Estimates for ideal, clean interfaces

Sc2C(0001) [P-3m1]/ZnSe(110) [F-43m] stack by ML-estimated r²SCAN+rVV10 (remark: this method failed a lab check: work of separation) -> interface separation energy 2.08 J/m^2
P63/mmc Be(0001) on P-3m1 AgScSe2(0001) by ML-estimated r²SCAN+rVV10 (remark: this method failed a lab check: work of separation) -> interface separation energy 1.32 J/m^2
ThTe(110) [Pm-3m]/Ho2O2Se(01-11) [P-3m1] stack by ML-estimated r²SCAN+rVV10 (remark: this method failed a lab check: work of separation) -> interface separation energy 1.55 J/m^2
Pmmn RuB2(110) on Fm-3m Co2MnAl(100) by ML-estimated r²SCAN+rVV10 -> interface separation energy 4.2 J/m^2
NbRu(101) [P4/mmm]/CaSO4(100) [Cmcm] stack by ML-estimated r²SCAN+rVV10 (remark: this method failed a lab check: work of separation) -> interface separation energy 0.85 J/m^2
Im-3m Ta(110) on P-1 Fe3Al2Si3(001) by ML-estimated r²SCAN+rVV10 (remark: this method failed a lab check: work of separation) -> interface separation energy 4.12 J/m^2
ThSe(100) [Fm-3m]/YP(100) [Fm-3m] stack by ML-estimated r²SCAN+rVV10 -> interface separation energy 1.33 J/m^2
C2/m Pt3Si(10-1) on P63/mmc Ti2GaC(0001) by ML-estimated r²SCAN+rVV10 -> interface separation energy 4.85 J/m^2
Fm-3m Co(100) on Pca21 ZrO2(100) by ML-estimated r²SCAN+rVV10 (remark: this method failed a lab check: work of separation) -> interface separation energy 1.82 J/m^2
NbIr(101) [P4/mmm]/AlF3(0001) [R-3c] stack by ML-estimated r²SCAN+rVV10 (remark: this method failed a lab check: work of separation) -> interface separation energy 1.35 J/m^2
NbN(10-11) [P-6m2]/Li2S(111) [Fm-3m] stack by ML-estimated r²SCAN+rVV10 (remark: this method failed a lab check: work of separation) -> interface separation energy 1.2 J/m^2
Fd-3m SrPd2(100) on Fm-3m Pt(100) by ML-estimated r²SCAN+rVV10 -> interface separation energy 3.57 J/m^2
Ba3Nb2O8(0001) [R-3m]/InAs(110) [F-43m] stack by ML-estimated r²SCAN+rVV10 -> interface separation energy 0.3 J/m^2
Li3As(0001) [P63/mmc]/Ga4GeO8(20-1) [C2/m] stack by ML-estimated r²SCAN+rVV10 -> interface separation energy 0.8 J/m^2
AlAs(110) [F-43m]/LaCuOSe(100) [P4/nmm] stack by ML-estimated r²SCAN+rVV10 -> interface separation energy 0.76 J/m^2
Zr(0001) on top of RuO2(110) (rutile structure) by ML-estimated r²SCAN+rVV10 (remark: this method has passed no lab check, and failed one on pairs that react) -> work of interfacial separation per unit area 6.33 J/m^2
Ag(110) [Fm-3m]/NaAlF4(010) [Cmcm] stack by ML-estimated r²SCAN+rVV10 (remark: this method failed a lab check: work of separation) -> interface separation energy 0.33 J/m^2
Li(110) on top of TiO2(101) (anatase structure) by ML-estimated r²SCAN+rVV10 (remark: this method failed a lab check: a work of adhesion's change between two substrates) -> work of interfacial separation per unit area 2.12 J/m^2
Y3Ge5(001) [Fdd2]/KLaS2(10-14) [R-3m] stack by ML-estimated r²SCAN+rVV10 (remark: this method failed a lab check: work of separation) -> interface separation energy 0.61 J/m^2
TiSe(10-10) [P63/mmc]/LuIr2(100) [Fd-3m] stack by ML-estimated r²SCAN+rVV10 -> interface separation energy 2.78 J/m^2
Pm-3n Nb3Au(100) on R-3m KErS2(10-14) by ML-estimated r²SCAN+rVV10 (remark: this method failed a lab check: work of separation) -> interface separation energy 1.34 J/m^2
SrTl(110) [Pm-3m]/CuGaSe2(103) [I-42d] stack by ML-estimated r²SCAN+rVV10 (remark: this method failed a lab check: work of separation) -> interface separation energy 1.36 J/m^2
LaGa2(0001) [P6/mmm]/Ag3AsS4(010) [Pmn21] stack by ML-estimated r²SCAN+rVV10 (remark: this method failed a lab check: work of separation) -> interface separation energy 3.06 J/m^2
NbAs(001) [I41md]/SmRh(111) [Pm-3m] stack by ML-estimated r²SCAN+rVV10 -> interface separation energy 3.5 J/m^2
P63/mmc Hf(10-10) on I41md TaP(103) by ML-estimated r²SCAN+rVV10 -> interface separation energy 4.38 J/m^2
YSi2(103) [I41/amd]/MnIr(110) [P4/mmm] stack by ML-estimated r²SCAN+rVV10 -> interface separation energy 3.83 J/m^2
Ta2C(01-11) [P-3m1]/LaOCl(001) [P4/nmm] stack by ML-estimated r²SCAN+rVV10 (remark: this method failed a lab check: work of separation) -> interface separation energy 0.6 J/m^2
CaMg2Bi2(0001) [P-3m1]/Ge(110) [Fd-3m] stack by ML-estimated r²SCAN+rVV10 -> interface separation energy 1.04 J/m^2
Ba2Bi2O5(10-1) [P21/c]/RbErO2(10-14) [R-3m] stack by ML-estimated r²SCAN+rVV10 -> interface separation energy 0.56 J/m^2
Al(100) [Fm-3m]/Na2O(111) [Fm-3m] stack by ML-estimated r²SCAN+rVV10 (remark: this method failed a lab check: work of separation) -> interface separation energy 0.41 J/m^2
I4/mcm Mo2B(001) on Fm-3m Ba2MgWO6(100) by ML-estimated r²SCAN+rVV10 (remark: this method failed a lab check: work of separation) -> interface separation energy 3.32 J/m^2
TaB(111) [Cmcm]/PbCl2(100) [Pnma] stack by ML-estimated r²SCAN+rVV10 (remark: this method failed a lab check: work of separation) -> interface separation energy 1.24 J/m^2